Machine-learning estimates (not calculations)

According to ML-r²SCAN, CaTi2O5 in C2 (evaluated at temperature T = 300 K) has a kL (no isotope scattering) of 2.67 W/(m·K).

At the ML-r²SCAN+rVV10 with HSE06 band edges level, cubic Ge(100) grown on hexagonal YCuO2(11-20) shows a valence band offset ΔEv (positive if lower in YCuO2) of 2.14 eV.

At the ML-r²SCAN level, LaY3(BO3)4 in R32 shows a ΔEf of -3.33 eV/atom.

At the ML-r²SCAN level, NbW3Mo4 in Pmmm shows a plasma frequency ωp of 7.21 eV.

According to ML-r²SCAN with HSE06 band edges, a copper interstitial in Li2Ca3La3Cu2O12 in Pmn2_1 (remark: further charges may be stable) has an acceptor ionization energy (0/-) of 1.67 eV.

According to ML-QSGW, K4Be9Hg3Se14 in I-42d has an estimated VBM–CBM gap of 3.63 eV.

According to ML-HSE06 with spin–orbit coupling, the AlAsP (P content 6.25%)–In0.3125Al0.6875As0.6875P0.3125 heterointerface, pseudomorphic on AlAs(110) (remark: this method failed a lab check) has a conduction band offset ΔEc (positive if lower in AlAs0.9375P0.0625) of 0.00 eV.

According to ML-r²SCAN, AlTePd8Se in P4/mmm has a plasma frequency ωp of 3.28 eV.

According to ML-RPBE, the (103) CaCu2As2 surface in I4/mmm has an O adsorption energy (RPBE) of 0.14 eV.

According to ML-r²SCAN, SrAg2TiSeS3 in P3 (remark: without LO-TO splitting) has a highest Γ-point phonon frequency of 399 cm-1.

At the ML-HSE06 with spin–orbit coupling level, GaAs0.5Sb0.5/ZnS0.375Te0.625 on GaAs(001) (remark: this method failed a lab check) shows a valence band offset ΔEv (positive if lower in ZnS0.375Te0.625) of 0.78 eV.

According to ML-r²SCAN+rVV10 with HSE06 band edges, the cubic VN(100)/cubic ZnS(110) contact (remark: this method failed a lab check) has a barrier height ΦBn of 1.21 eV.

At the ML-r²SCAN+rVV10 level, Mg4Nb4SeS3 in F-43m shows a ΔEf of -0.79 eV/atom.

According to ML-r²SCAN, the (210) Fe2CoPd9 surface in P4/mmm has a work function Φ of 4.69 eV.

At the ML-r²SCAN level, LaN2 in I4/mmm shows a ρ(300 K) of 28.2 μΩ cm.

At the ML-r²SCAN level, the (01-15) Al2Re3Ge2PdRh surface in R-3m shows a surface energy per unit area of 1.87 J m⁻².